Throughout this document, values are a machine-learned model's estimates of what the named functional would produce, not calculations or measurements. Some random noise has been added.

System: C on Ge's site next to Na on Ge's site in diamond-cubic Ge (Fd-3m); functional: surrogate HSE06; binding energy (energy released on pairing) for neutral defects: 1.2 eV.
Our surrogate HSE06 estimate of the Eb (energy cost of separating the pair) for neutral pair from neutral constituents for a Br_{Si}-S_{i} pair in zinc-blende SiGe (an ordered alloy) is about 2.15 eV.
If surrogate HSE06 is used for a pair made of Mn in an interstitial position and substitutional O in elemental silicon, the resulting Eb (neutral pair from neutral constituents, isolated defects minus complex) is 1.98 eV.
Surrogate HSE06 pair binding energy for neutral defects (> 0 is attractive) for a pair made of an interstitial iron atom and molybdenum on a lattice site in diamond cubic silicon: 2.2 eV.
In this work, the E_bind (neutral defects, isolated defects minus complex) for Li on Si's site next to interstitial Ni in zinc-blende SiGe (F-43m, an ordered alloy) at the surrogate HSE06 level is 1.8 eV.
For La_Si-Y_Ge in zinc-blende Si0.5Ge0.5 (alloy in an ordered configuration), we find the surrogate HSE06 binding energy of the complex (neutral pair from neutral constituents, positive = bound) to be about 2.69 eV.
If you need the sequential binding energy (energy with which the preformed neutral cluster holds one further neutral interstitial) for vanadium at an interstitial site bound to a vacancy whose nearest neighbours include two P in diamond cubic Si (Fd-3m), surrogate HSE06 gives 2.85 eV.
With the surrogate HSE06 functional, the binding energy of the complex (neutral defects, energy cost of separating the pair) for the Ca-Li pair (Ca_{Ge}–Li_{Ge}) in zinc-blende SiGe (ordered mixed crystal) works out to 2.77 eV.
Estimated interstitial detachment energy (cost of moving the added interstitial far from the cluster, all species neutral) for a dopant-vacancy complex of composition N3V in diamond-cubic germanium (Fd-3m) with the Na_i defect attached (surrogate HSE06): 3.4 eV.
For Ti at an interstitial site attached to a vacancy whose nearest neighbours include one Sn in diamond-cubic Ge (Fd-3m, No. 227), the sequential binding energy (energy with which the preformed neutral cluster holds one further neutral interstitial) at the surrogate HSE06 level of theory is 2.4 eV.
Applied to the Se_Si-W_i associate in zinc-blende Si0.5Ge0.5 (chemically ordered alloy), surrogate HSE06 gives the complex binding energy for neutral pair from neutral constituents (energy released on pairing) as 0.4 eV.
At the surrogate HSE06 level, the binding energy (positive if they attract) (between neutral defects) for the B-Pd pair (B(i)–Pd(Ge)) in zincblende Si0.5Ge0.5 (an ordered alloy) is 3.1 eV.
